Within ML-r²SCAN, the (111) surface of Hf5TaCr4 in P4/m is found to have a work function of 3.72 eV.
The (101) surface of LaPtAu in C2/m was studied in ML-r²SCAN, where its work function equals 3.40 eV.
A (0001) slab of IrSe (iridium selenide) in R-3m was studied in ML-r²SCAN, where its work function equals 4.89 eV.
A (117) slab of TiNbSi (titanium niobium silicide) in Fmmm was studied in ML-r²SCAN, where its work function equals 4.18 eV.
Within ML-r²SCAN, a (010) slab of Sc-Ti-Al compound ScTi2Al in Cmcm is found to have a work function of 3.28 eV.
Within ML-r²SCAN, the (311) surface of Y24CrRh7O4 in Fm-3m is found to have a work function of 3.01 eV.
Within ML-GGA-PBEsol, a (112) slab of Nb-Ru compound NbRu in P4/nmm is found to have a work function of 4.02 eV.
Within ML-r²SCAN, the (11-2) surface of HfZnGa in C2/m is found to have a work function of 4.38 eV.
Within ML-r²SCAN, the (2-1-12) surface of Fe13Ni12Mo39 in P312 is found to have a work function of 4.36 eV.
Within ML-r²SCAN, the (121) surface of Sc5Sn4 in Pnma is found to have a work function of 3.87 eV.
A (001) slab of Sc3Te (scandium telluride) in P4/nmm was studied in ML-r²SCAN, where its work function equals 3.88 eV.
Within ML-r²SCAN, a (221) slab of Ti2CuSi2 (titanium copper silicide) in P4/mbm is found to have a work function of 4.35 eV.